Q: What does ML-r2SCAN meta-GGA give for Mg3MnS4 in P-1, #2?
A: The elastic shear modulus is 50 GPa.

Q: What does ML-r2SCAN+rVV10 with HSE06 band edges give for single-layer ZrS2 supported on RuO2(110) (remark: this method failed a lab check)?
A: The n-type Schottky barrier height is 0.60 eV.

Q: What does ML-r2SCAN+rVV10 give for melt-quenched amorphous Fe–Si–C–H (8 at.% Fe, 14 at.% Si, 70 at.% C and 8 at.% H, density 2.920 g/cm³) (remark: a learned potential made the glass)?
A: The E-modulus is 372 GPa.

Q: What does ML-r2SCAN+rVV10 give for monoclinic Ta2Te3(20-1) on cubic BaSnO3(110), lattice match 2 (remark: this method failed a lab check)?
A: The work of interfacial separation is 0.36 J m-2.

Q: What does ML-r2SCAN+rVV10 give for CuAgGeB2Se5 in I-4, #82?
A: The hole effective mass is 0.69 m0.

Task: estimate the ML-r2SCAN+rVV10 result for CaC6O4N2H2 in P21/c.
Answer: estimated electronic band gap 3.12 eV

Task: estimate the ML-r2SCAN+U result for LuCoO3 in Pnma, #62.
Answer: hole effective mass 6.6 m0

Q: What does ML-r2SCAN with hybrid band edges give for a-La0.9Zr0.1O0.94N0.4/InP (remark: a learned potential made the glass; this method failed a lab check)?
A: The conduction band discontinuity (insulator minus the semiconductor) is 1.55 eV.

Q: What does ML-r2SCAN meta-GGA give for melt-quenched amorphous TeAlNbOx (Te:Al:Nb = 58:32:10) (remark: a learned potential made the glass)?
A: The static k value is 15.1.

Q: What does ML-r2SCAN meta-GGA give for CaMnIrGe2 in I-4m2, #119?
A: The heat of formation is -0.63 eV atom⁻¹.

Q: What does ML-r2SCAN with HSE06's shift give for melt-quenched amorphous PBZrSiOx (P:B:Zr:Si = 60:21:12:7) (remark: a learned potential made the glass; this method failed a lab check)?
A: The estimated Tauc gap energy ET is 6.05 eV.

Task: estimate the ML-r2SCAN meta-GGA result for a dilute solid solution of phosphorus in Y in P63/mmc, #194.
Answer: enthalpy of solution from the pure element -2.15 eV

Q: What does ML-HSE06+SOC give for the interface of GaAs0.9375P0.0625 with Al0.125Ga0.875As on InP(001) (remark: this method failed a lab check)?
A: The VBM of the first layer relative to the second layer is 0.07 eV.

Q: What does ML-r2SCAN meta-GGA give for C2N2Se in Cmce, #64?
A: The average electron effective mass is 2.61 m0.

Q: What does ML-r2SCAN+rVV10 with HSE06 band edges give for P4/mmm MnPt(110) on Cmcm Sr2Ta2O7(010) (remark: this method failed a lab check)?
A: The n-type Schottky barrier height is 0.10 eV.

Q: What does ML-r2SCAN meta-GGA give for a dilute solid solution of nickel in Si in I41/amd, #141?
A: The enthalpy of solution from the pure element is -0.07 eV.